{"compound": "C23H13Cl2NO", "space_group": "P-1", "method": "ML-r²SCAN+rVV10", "bulk modulus B [GPa]": 12.9}
{"compound": "orthorhombic Sr5PtIn2", "space_group": "Pbam", "method": "ML-r2SCAN", "shear elastic modulus [GPa]": 12.5}
{"compound": "tetragonal Rb2MgGeSe4", "space_group": "I-42m", "system": "Rb_i migration, ion charge: 1, path: the easiest", "method": "ML-HSE06 on a learned potential's paths", "migration energy barrier [eV]": 0.25}
{"compound": "Mg2NF(001)/Ge(110)", "method": "ML-r²SCAN+rVV10 with HSE06 band edges", "valence-band offset (film minus the substrate) [eV]": -1.95}